Rough figures, taken from calculations and perturbed at random

We ran approximate HSE06 on the N–H complex (N_Si–H_i) in diamond cubic Si in Fd-3m and found that its complex binding energy for Fermi energy at the valence band edge (positive = bound) is 0.85 eV.

We ran approximate HSE06 on the N–Y complex (NO–YLa) in A-La2O3 (remark: the host may rearrange around N_O–Y_La(+2); the host may rearrange around N_O(+2)) and found that its complex binding energy for N_O (q = +2) + Y_La (q = 0) ⇌ (N_O–Y_La) (q = +2) (positive = bound) is 0.33 eV.

When Al on Si's site next to a vacancy of Si in 4H-SiC in P63mc is calculated with approximate HSE06 (remark: Al_Si–v_Si can rearrange into a lower defect; v_Si can rearrange into a lower defect), the complex binding energy for Al_Si (q = -1) + V_Si (q = -1) ⇌ (Al_Si–V_Si) (q = -2) (positive = bound) is -0.43 eV.

We ran approximate HSE06 on the Ca–F complex (CaHf–FO) in monoclinic HfO2 and found that its complex binding energy for Ca_Hf (q = -2) + F_O (q = +1) ⇌ (Ca_Hf–F_O) (q = -1) (positive = bound) is 0.9 eV.

When the La–vacancy complex (LaSr–VTi) in tetragonal SrTiO3 in I4/mcm is calculated with approximate HSE06 (remark: sensitive to the host's soft mode; the perfect host can distort, which the reference lacks; the host may rearrange around La_Sr–v_Ti(+1); La_Sr–v_Ti can rearrange into a lower defect; the host may rearrange around v_Ti(0); v_Ti can rearrange into a lower defect), the complex binding energy for La_Sr (q = +1) + V_Ti (q = 0) ⇌ (La_Sr–V_Ti) (q = +1) (positive = bound) is 0.5 eV.

We ran approximate HSE06 on Sn on C's site next to a vacancy of C in C in Fd-3m and found that its complex binding energy for Sn_C (q = 0) + V_C (q = -2) ⇌ (Sn_C–V_C) (q = -2) (positive = bound) is 11.35 eV.

When the F–Si complex (FN–SiGa) in wurtzite GaN in P63mc is calculated with approximate HSE06, the complex binding energy for neutral defects (positive = bound) is -0.06 eV.

When the Al–O complex (Al_Ge–O_i) in diamond-cubic Ge is calculated with approximate HSE06, the complex binding energy for Al_Ge (q = -1) + O_i (q = 0) ⇌ (Al_Ge–O_i) (q = -1) (positive = bound) is 0.77 eV.

We ran approximate HSE06 on the Hf–La complex (HfZr–LaZr) in monoclinic ZrO2 in P21/c and found that its complex binding energy for Fermi energy at the conduction band edge (positive = bound) is -0.05 eV.

We ran approximate HSE06 on the Mg–F complex (Mg_Si–F_i) in α-quartz SiO2 (remark: Mg_Si–F_i(0) can rearrange into a lower defect; Mg_Si–F_i can rearrange into a lower defect; the host may rearrange around Mg_Si(0); F_i can rearrange into a lower defect) and found that its complex binding energy for neutral defects (positive = bound) is 2.07 eV.

When interstitial H next to interstitial H in anatase TiO2 in I41/amd is calculated with approximate HSE06, the complex binding energy for H_i (q = +1) + H_i (q = +1) ⇌ (H_i–H_i) (q = +2) (positive = bound) is -0.29 eV.

We ran approximate HSE06 on Sn on In's site next to Sn on In's site in bixbyite In2O3 in Ia-3 and found that its complex binding energy for Fermi energy at the conduction band edge (positive = bound) is -0.11 eV.

When the Li–H complex (Li_Ga–H_i) in monoclinic Ga2O3 is calculated with approximate HSE06 (remark: the host may rearrange around Li_Ga–H_i(+2)), the complex binding energy for Li_Ga (q = +1) + H_i (q = +1) ⇌ (Li_Ga–H_i) (q = +2) (positive = bound) is 0.97 eV.

We ran approximate HSE06 on the S–vacancy complex (SP–VIn) in zinc blende InP (remark: S_P–v_In(+1) can rearrange into a lower defect; S_P–v_In can rearrange into a lower defect; v_In(0) can rearrange into a lower defect; the host may rearrange around v_In(0); v_In can rearrange into a lower defect) and found that its complex binding energy for S_P (q = +1) + V_In (q = 0) ⇌ (S_P–V_In) (q = +1) (positive = bound) is 0.69 eV.

When the N–vacancy complex (NO–VO) in monoclinic InGaZnO4 in P2/m (an ordered alloy) is calculated with approximate HSE06, the complex binding energy for N_O (q = -1) + V_O (q = +2) ⇌ (N_O–V_O) (q = +1) (positive = bound) is 0.58 eV.

When the P–O complex (P_Ge–O_i) in zinc blende Si0.5Ge0.5 (an ordered alloy) is calculated with approximate HSE06, the complex binding energy for neutral defects (positive = bound) is 0.19 eV.

We ran approximate HSE06 on the C–O complex (CN–ON) in sinoite (Si2N2O) and found that its complex binding energy for C_N (q = 0) + O_N (q = +1) ⇌ (C_N–O_N) (q = +1) (positive = bound) is 0.48 eV.

We ran approximate HSE06 on the As–vacancy complex (AsTe–VTe) in zinc blende CdTe in F-43m and found that its complex binding energy for As_Te (q = -1) + V_Te (q = +2) ⇌ (As_Te–V_Te) (q = +1) (positive = bound) is 0.36 eV.

We ran approximate HSE06 on the Mg–vacancy complex (MgGa–VAs) in cubic GaAs (remark: v_As can rearrange into a lower defect) and found that its complex binding energy for neutral defects (positive = bound) is 1.81 eV.

When C on O's site next to La on Hf's site in HfZrO4 in Pc (an ordered alloy) is calculated with approximate HSE06, the complex binding energy for C_O (q = -2) + La_Hf (q = -1) ⇌ (C_O–La_Hf) (q = -3) (positive = bound) is -1.04 eV.

We ran approximate HSE06 on the Hf–Zn complex (HfAl–ZnAl) in α-Al2O3 in R-3c (remark: Hf_Al–Zn_Al(-2) is lower with its parts further apart; some electrons of Hf_Al(-2) may be the host's own) and found that its complex binding energy for Fermi energy at the conduction band edge (positive = bound) is 0.26 eV.

When a vacancy of Zn next to a vacancy of Zn in ZnTe in F-43m is calculated with approximate HSE06 (remark: v_Zn–v_Zn can rearrange into a lower defect), the complex binding energy for V_Zn (q = -2) + V_Zn (q = -2) ⇌ (V_Zn–V_Zn) (q = -4) (positive = bound) is -1.31 eV.

When the H–H complex (H_i–H_i) in zircon-type HfSiO4 is calculated with approximate HSE06, the complex binding energy for H_i (q = +1) + H_i (q = +1) ⇌ (H_i–H_i) (q = +2) (positive = bound) is -0.29 eV.

When the Cd–Mg complex (CdGa–MgGa) in zinc blende GaP in F-43m is calculated with approximate HSE06, the complex binding energy for neutral defects (positive = bound) is -0.04 eV.

When N on O's site next to a vacancy of Y in cubic Y2O3 in Ia-3 is calculated with approximate HSE06, the complex binding energy for N_O (q = 0) + V_Y (q = 0) ⇌ (N_O–V_Y) (q = 0) (positive = bound) is 4.29 eV.

We ran approximate HSE06 on the H–N complex (H_i–N_i) in wurtzite AlN in P63mc (remark: H_i–N_i(-4) may not be converged) and found that its complex binding energy for H_i (q = -1) + N_i (q = -3) ⇌ (H_i–N_i) (q = -4) (positive = bound) is -1.02 eV.

We ran approximate HSE06 on a vacancy of Ca next to a vacancy of F in CaF2 in Fm-3m (remark: the host may rearrange around v_Ca–v_F(+2); a lower state of v_Ca–v_F(+2) may be missing; the host may rearrange around v_Ca(+1); a lower state of v_Ca(+1) may be missing) and found that its complex binding energy for V_Ca (q = +1) + V_F (q = +1) ⇌ (V_Ca–V_F) (q = +2) (positive = bound) is -0.22 eV.

We ran approximate HSE06 on the Mg–Mg complex (MgB–MgB) in h-BN in P63/mmc (remark: Mg_B–Mg_B can rearrange into a lower defect) and found that its complex binding energy for Mg_B (q = 0) + Mg_B (q = 0) ⇌ (Mg_B–Mg_B) (q = 0) (positive = bound) is 2.76 eV.

When the Ag–N complex (AgZn–NO) in wurtzite ZnO is calculated with approximate HSE06, the complex binding energy for Ag_Zn (q = -1) + N_O (q = 0) ⇌ (Ag_Zn–N_O) (q = -1) (positive = bound) is 0.53 eV.